Surrogate-model predictions

Formula, Method, Remark, W_sep [J/m²]
Pm-3m Ni3Si(100) on I4/mcm Mo2B(001), ML-predicted r2SCAN+rVV10, -, 5.81
tantalum(110) [Im-3m] on indium monoselenide (0001) [P-6m2], ML-predicted r2SCAN+rVV10, this method failed a lab check: work of separation, 2.21
pentatantalum trisilicide (110) [I4/mcm] on trititanium aluminide (10-10) [P6_3/mmc], ML-predicted r2SCAN+rVV10, -, 4.51
dihafnium silicide (001) [I4/mcm] on potassium hexachloroplatinate (100) [Fm-3m], ML-predicted r2SCAN+rVV10, this method failed a lab check: work of separation, 2.2
LaPd3(111) [Pm-3m] on Ti3AlN(111) [Pm-3m], ML-predicted r2SCAN+rVV10, -, 3.26
cesium(111) [Im-3m] on bismuth selenide (0001) [R-3m], ML-predicted r2SCAN+rVV10, this method failed a lab check: work of separation, 0.72
Fm-3m TiC(100) on Pm-3m AuZn(111), ML-predicted r2SCAN+rVV10, -, 1.99
V3Ge(100) [Pm-3n] on V3S(100) [I-42m], ML-predicted r2SCAN+rVV10, -, 4.41
hafnium diboride (10-11) [P6/mmm] on ruthenium aluminide (100) [Pm-3m], ML-predicted r2SCAN+rVV10, -, 5.87
indium phosphide (110) [F-43m] on strontium hafnate (010) [Pnma], ML-predicted r2SCAN+rVV10, -, 0.77
TaMoN(001) [P4/nmm] on Co2FeAl(111) [Fm-3m], ML-predicted r2SCAN+rVV10, -, 2.48
beryllium oxide (10-10) [P6_3mc] on Mg4Nb2O9(0001) [P-3c1], ML-predicted r2SCAN+rVV10, -, 1.64
I41/amd YSi2(101) on Fdd2 Sr3As4(010), ML-predicted r2SCAN+rVV10, this method failed a lab check: work of separation, 1.17
I41/amd Sn(110) on Ia-3 Dy2O3(110), ML-predicted r2SCAN+rVV10, this method failed a lab check: work of separation, 0.88
titanium trialuminide (112) [I4/mmm] on AlGa3N4(010) [Cm] [wurtzite (11-20)], ML-predicted r2SCAN+rVV10, this method failed a lab check: work of separation, 2.61
Al-terminated 211 MAX-type Ti2AlN(0001)–aluminum(111) interface, ML-predicted r2SCAN+rVV10, "this method has passed no lab check, and failed one on pairs that react", 2.13
copper diselenide (010) [Pnnm] on gallium antimonide (100) [F-43m], ML-predicted r2SCAN+rVV10, this method failed a lab check: work of separation, 0.63
NbIr3(111) [Pm-3m] on aluminum diboride (0001) [P6/mmm], ML-predicted r2SCAN+rVV10, -, 4.91
nickel nitride (0001) [P6_322] on pentavanadium trisilicide (110) [I4/mcm], ML-predicted r2SCAN+rVV10, -, 5.14
Pm-3m Ti3InN(100) on Fd-3m ZnGa2O4(100), ML-predicted r2SCAN+rVV10, this method failed a lab check: work of separation, 3.97
titanium disilicide (010) [Cmcm] on cobalt(100) [Fm-3m], ML-predicted r2SCAN+rVV10, -, 5.81
zinc aluminum telluride (100) [I-4] on bismuth oxybromide (001) [P4/nmm], ML-predicted r2SCAN+rVV10, -, 0.14
niobium(110) [Im-3m] on SrMg2Sb2(0001) [P-3m1], ML-predicted r2SCAN+rVV10, this method failed a lab check: work of separation, 1.61
Pd3Sn(100) [Pm-3m] on tantalum disilicide (0001) [P6_422], ML-predicted r2SCAN+rVV10, -, 4.25
magnesium oxide (100) [Fm-3m] on calcium selenide (100) [Fm-3m], ML-predicted r2SCAN+rVV10, -, 0.4
trinickel diselenide (01-12) [R32] on PdCu3(110) [Pm-3m], ML-predicted r2SCAN+rVV10, -, 1.75
Pm-3m PrB6(111) on P63/mmc Ti2AlN(0001), ML-predicted r2SCAN+rVV10, -, 4.06
copper germanium telluride (010) [Imm2] on niobium monoxide (110) [Pm-3m], ML-predicted r2SCAN+rVV10, -, 2.1
Zr2Se(010) [Pnnm] on Sc3InN(110) [Pm-3m], ML-predicted r2SCAN+rVV10, -, 1.93
monazite-type lanthanum phosphate (001)–AgMg(110) interface, ML-predicted r2SCAN+rVV10, this method failed a lab check: a work of adhesion's change between two substrates, 0.76
thallium antimony telluride (11-20) [R-3m] on osmium diphosphide (001) [Pnnm], ML-predicted r2SCAN+rVV10, -, 1.12
sodium(111) [Im-3m] on TbMg(110) [Pm-3m], ML-predicted r2SCAN+rVV10, -, 0.67